Estimates, from a fitted model

For each compound: ML-estimated bandgap [eV]; ML-estimated Debye temperature θ_D [kelvins]; ML-estimated atomic volume [Å³]
TmPrV₂O₈ (I4₁/amd, tetragonal) = 3.4 397 13.8
HgIn₂PbS₅ = 1.8 198 23
Zn2GaO4 = 3.3 461 11.3
WS₁.₉₆Se₀.₀₄ (P6₃/mmc, hexagonal) = 2.0 255 17.8
ScRbTe₂ = 1.7 195 34
NaNd2MoO6 (P21/c) = 1.1 403 13.1
Cs₃Ga₃Ge₇S₂₀ = 3.2 233 26
Na₅V₄In₃O₁₇ = 3.1 432 13.4
AgSSe₄ = 1.7 151 25
AgCd₀.₅Zn₁.₅AlSe₄ (I4̄2m, tetragonal) = 2.2 229 24
Ge0.1Sn0.9Sb2Te4 (R-3m) = 0.35 168 32
Rb0.94Cs0.06BiSe2 = 0.9 177 32
FeSb2Se4 = 0.48 176 25
Cs(PtSe)₂ = 1.6 114 27
Na₀.₀₈K₀.₉₂F = 10.3 331 18.8
Cr2Br = 1.2 250 17.9
ZnBi2MoO7 = 2.9 277 14.3
Mg₃Ni₃Al₄B₁₄O₃₃ = 4.6 885 8.4
Sr₀.₇₈Ba₀.₂₂MgSnSe₄ = 2.0 202 29
Cs₂TiS₃ = 2.1 177 32
HfCN₂ = 2.9 353 12.4
Fe₁.₉₁Cu₀.₀₉O₃ = 2.2 564 10.2
CeTi₀.₂Nb₀.₈O₄ = 2.8 425 13.3
Na₂Zn₃(SiS₄)₂ = 3.7 294 22